A fitted model's guesses for real and hypothetical materials (not calculations):

ML-DFT-r2SCAN run on BaSn2NbN5 (P21) finished: cohesive energy = 4.86 eV/atom
ML-DFT-r2SCAN run on K8Ba3Sr2Ca12Si15 (P4/mmm) finished: cohesive energy = 3.15 eV/atom
ML-r²SCAN+rVV10 run on TaVPtTe6 (P-1) finished: cohesive energy = 4.21 eV/atom
ML-r²SCAN+rVV10 run on C28H26S2O4Ti (C2) finished: cohesive energy = 5.06 eV/atom
ML-DFT-r2SCAN run on Ca2Ag2Zn (C2/m) finished: cohesive energy = 2.53 eV/atom
ML-DFT-r2SCAN run on Ba2Be2B2O7 (P3121) finished: cohesive energy = 6.37 eV/atom
ML-DFT-r2SCAN run on CaBi3Pt8Rh4 (P4/mmm) finished: cohesive energy = 4.99 eV/atom
ML-DFT-r2SCAN run on KPaWO6 (Imma) finished: cohesive energy = 6.49 eV/atom